Properties predicted by machine learning:

CsLiCu2F4 (space group P21) by ML-hybrid DFT (HSE06) -> estimated energy band gap 3.4 eV
SnS (tin monosulfide) (space group Pnma, #62), Bi substitutional on Sn (BiSn) by ML-DD-RSH-CAM (remark: further charges may be stable) -> transition level ε(0/-) measured from the VBM 1.1 eV